Machine-learning estimates, not calculations

We ran ML-HSE06 on the Si_N-Mn_i pair in β-Si3N4 in P63/m (remark: shallow levels aren't counted) and found that its thermodynamic +4/+3 level above the valence band is 0.03 eV.
We ran ML-estimated HSE06 on a nearest-neighbor pair of La on the B site and Be on the B site in bulk hexagonal BN (remark: shallow levels aren't counted) and found that its transition level for +2/+1 relative to the VBM is 0.13 eV.
When C on O's site next to a vacancy of La in hexagonal La2O3 is calculated with ML-predicted HSE06 (remark: shallow levels aren't counted), the +1/-1 ionization level above the VBM is 3.7 eV.
We ran surrogate HSE06 on the La_Hf-P_O pair in polar orthorhombic HfO2 in Pca21 (remark: shallow levels aren't counted) and found that its thermodynamic charge transition level (+2/0) from the valence band is 2.59 eV.
When Mg occupying one C site and a single In atom replacing C side by side in C in Fd-3m is calculated with surrogate HSE06 (remark: shallow levels aren't counted), the 0/-1 level, VBM-referenced is 2.18 eV.
When Nb on Zn's site next to S on O's site in zincite (ZnO) is calculated with ML-HSE06 (remark: shallow levels aren't counted), the thermodynamic +3/+2 level above the valence band is 1.46 eV.
When interstitial Cl beside substitutional Ga on the Zr sublattice in baddeleyite (ZrO2) is calculated with ML-HSE06 (remark: shallow levels aren't counted), the (+1/0) level measured from the valence band maximum is 1.14 eV.
We ran ML-HSE06 on germanium substituting for gallium next to a C_i interstitial in zinc-blende GaAs (remark: shallow levels aren't counted) and found that its energy of the +1/0 transition above the valence band top is 0.72 eV.
When N at an interstitial site immediately neighbouring one Fe atom in an interstitial position in silicon is calculated with ML-estimated HSE06 (remark: shallow levels aren't counted), the E(+1/0) − E_VBM is 0.55 eV.
When Ni on the Ga site beside C substituting for N in wurtzite GaN in P63mc is calculated with ML-predicted HSE06 (remark: shallow levels aren't counted), the energy of the +4/+2 transition above the valence band top is 0.34 eV.
When the C vacancy next to an extra Co atom between lattice sites in 4H-SiC is calculated with estimated HSE06 (remark: shallow levels aren't counted), the energy of the +1/0 transition above the valence band top is 1.73 eV.
When the first-neighbour pair formed by substitutional Ti on the Ga site and Mo occupying one Ga site in beta-Ga2O3 is calculated with ML-predicted HSE06 (remark: shallow levels aren't counted), the +3/+2 charge-state transition energy above the VBM is 1.69 eV.